Surrogate-model predictions (not simulated directly).

Crystal  Symmetry  Functional  Compressional wave velocity [km/s]
BaHfMoO<sub>6</sub>  No. 8  ML-r2SCAN+U  4.6